Output of a DFT surrogate for possibly hypothetical materials.

rhombohedral Bi6Ca8Ba (R-3); ML-r2SCAN+rVV10 and r2SCAN; hole polaron binding: 18.2 meV
orthorhombic MoZn6V3Ca3N13 (Pmn21); ML-r2SCAN; hole polaron binding: 120 meV
monoclinic Ho3TbS6 (P21/m); ML-r2SCAN; hole polaron binding: 61 meV
tetragonal MoCdMg2N4 (I-42m); ML-r2SCAN; hole polaron binding: 115 meV
monoclinic Cu2B2O3S (C2); ML-r2SCAN; hole polaron binding: 128 meV
orthorhombic VNb4Ta3O12 (Fdd2); ML-r2SCAN+U; hole polaron binding: 83 meV
orthorhombic Y3NaK2Se6 (P212121); ML-r2SCAN+rVV10 and r2SCAN; hole polaron binding: 67 meV
orthorhombic AuSr3O4 (Cmmm); ML-r2SCAN; hole polaron binding: 182 meV
TiRhSb (F-43m); ML-r2SCAN; hole polaron binding: 12.8 meV
triclinic La2SiSe4CN2 (P-1); ML-r2SCAN; hole polaron binding: 64 meV
trigonal Sn2CdMgS4 (P-31c); ML-r2SCAN; hole polaron binding: 39 meV
orthorhombic ScFeSrTe2Se (Pmn21); ML-r2SCAN+rVV10 and r2SCAN; hole polaron binding: 29 meV
cubic ordered MgSe0.875S0.125 (F-43m); ML-r2SCAN+rVV10 and r2SCAN; hole polaron binding: 87 meV
rhombohedral IrSiS (R3m); ML-r2SCAN; hole polaron binding: 9.0 meV
orthorhombic YBiTe3 (Cmcm); ML-r2SCAN+rVV10 and r2SCAN; hole polaron binding: 13.3 meV
orthorhombic Ba2GeAsIr4S11 (Pna21); ML-r2SCAN+rVV10 and r2SCAN; hole polaron binding: 25.5 meV
rhombohedral RhInS3 (R3c); ML-r2SCAN; hole polaron binding: 14.3 meV
monoclinic In2Ca3As4 (C2/c); ML-r2SCAN+rVV10 and r2SCAN; hole polaron binding: 16.0 meV
Cu2LuAlSe4 (I-4); ML-r2SCAN+rVV10 and r2SCAN; hole polaron binding: 26.6 meV
orthorhombic Al6Ni5O14 (Cmmm); ML-r2SCAN+rVV10 and r2SCAN; hole polaron binding: 276 meV
NaCuS2 (Pnnm); ML-r2SCAN+rVV10 and r2SCAN; hole polaron binding: 26.6 meV
SeTiO4 (P-1); ML-r2SCAN; hole polaron binding: 282 meV
monoclinic Ho3InS6 (P21/m); ML-r2SCAN; hole polaron binding: 67 meV
monoclinic In3Al12Sc3O26 (C2/m); ML-r2SCAN; hole polaron binding: 449 meV